Estimates, from a fitted model

compound | ML-estimated formation enthalpy [eV/atom]
Cu$_{8}$SnS$_{6}$ = -0.31
ZnHBr = -0.58
Nb$_{9}$AsO$_{25}$ = -2.72
CrPO$_{2}$ (Fm$\bar{3}$m) = -1.84
Cs$_{2}$PdBr$_{4}$ = -1.44
Ta2FeRu2O9 = -2.12
Zr$_{13}$Se$_{24}$ = -1.52
BaFeBr$_{4}$ = -1.65
HfIr (Pm$\bar{3}$m) = -0.98
Fe2S6O21 = -1.46
Ni2MnF = -0.99
Mg$_{0.94}$Co$_{0.06}$TeH$_{6}$O$_{7}$ = -1.36
HoFeS$_{3}$ = -1.45